Estimates, from a fitted model

Columns: ML-estimated thermal conductivity [W/m·K]; ML-estimated bulk modulus [gigapascals]; ML-estimated rigidity [gigapascals]
Be2GeSiP4, 35.2 98 68
Ba0.25Ca0.75Pd2As2, 32.0 86 34.7
Lu2BaO4, 2.51 125 67
Dy12O, 3.81 49.3 26.1
Ag2F5GeOPS2, 0.481 26.1 10.8
CoK2Te2, 1.22 18.2 8.2
InV2HO6, 2.41 107 48.4
KBiTeO, 0.90 32.0 15.5
SrTiAl2O6, 3.79 166 107
CuSbSeF2, 0.94 41.9 20.0
FeMn4Pr, 2.59 86 40.5
Fe0.95Yb0.05BO3, 12.4 181 80
BaSr5Te4.8S1.2, 2.15 38.6 23.0
Er1.4Ho0.6Gd2Dy2Si6O21, 2.67 151 61
B3Rh, 30.6 250 136
CsBaPIr2S8, 1.07 31.3 17.8